Estimates, from a fitted model

For each compound: ML-estimated zero-frequency dielectric constant; ML-estimated enthalpy of formation from the elements [eV/atom]; ML-estimated band gap [eV]; ML-estimated thermal conductivity [W/(m K)]; ML-estimated volume per atom [Å³]
SrDyO3, 20.2 -3.35 4.54 2.8 15.2
Ba2ZnSO6, 13.5 -2.51 5.51 2.0 14.2
Co2.1Fe0.9O4, 13.3 -1.48 1.49 9 10.0
BaGeO5Sn, 12.2 -2.39 3.98 2.8 14.6
As2PdS6, 13.4 -0.18 1.33 7.5 21
Al4ZnO7, 8.2 -3.23 6.95 8.0 10.4
CaSb4O11 (space group P6322), 13.6 -1.86 3.84 4.9 12.4
SrTl2Fe3S5, 22.2 -0.86 0.74 1.2 23
Ba4Cl6Se (space group P63mc), 8.9 -2.80 5.23 1.0 31
GdZnO3 (space group #62), 21.5 -2.73 4.27 3.5 12.1
Na2Ca4Si8O21, 7.8 -3.22 7.03 2.0 12.8
EuVS4, 13.0 -1.37 1.13 2.0 22
CaHgO2, 8.0 -1.95 3.58 6.2 16.6
Ba5Fe8Rh6O26, 15.6 -1.85 1.44 3.4 13.2
Sr2CuGe2O7 (space group #113), 8.9 -2.33 2.99 2.9 14.8
ZnSi4O9, 5.3 -2.95 7.43 5.0 12.7
YbTaS4, 19.4 -1.54 1.74 2.0 22
Y2Ti2GeO9 (space group #12), 26.0 -3.28 3.56 2.2 11.7
Zn3Ge2B2Se2S8, 8.9 -0.66 3.03 2.2 20
Ag3Sb3S10, 24.7 -0.20 1.65 0.66 22
SrTi0.5Ir0.5O3, 25.6 -2.65 0.68 3.9 12.1
Ba3Co2O5, 15.3 -2.28 1.87 1.9 17.3
Sr2CaGe2O7, 10.4 -2.78 5.23 2.0 15.2
Ba1.2Sr0.8TbCe0.018NbO6.036, 36.5 -3.40 3.79 1.7 14.9